These calculated values have been blurred a little, so none is exact

baddeleyite-type hafnia, Mg substituting for Hf next to S substituting for O by approximate HSE => pairing energy for Mg<sub>Hf</sub><sup>2-</sup> + S<sub>O</sub><sup>2+</sup> -> (Mg<sub>Hf</sub>-S<sub>O</sub>)<sup>0</sup> (positive means attraction) 1.94 eV
IGZO in No. 10, Si substituting for Ga next to an O vacancy defect, ordered alloy by approximate HSE => pairing energy for Si<sub>Ga</sub><sup>+</sup> + Vac<sub>O</sub><sup>2+</sup> -> (Si<sub>Ga</sub>-Vac<sub>O</sub>)<sup>3+</sup> (positive means attraction) -0.37 eV
quartz (silica) in No. 154, C substituting for O next to Zr substituting for Si by approximate HSE (remark: C_O–Zr_Si(-1) has rearranged away from the named sites) => trap level E<sub>t</sub> − E<sub>v</sub> (0/-) 3.33 eV
β-Ga2O3 in C2/m, C on O's site next to Li on Ga's site by approximate HSE (remark: C_O–Li_Ga(-1) has rearranged away from the named sites) => trap level E<sub>t</sub> − E<sub>v</sub> (2+/-) 3.18 eV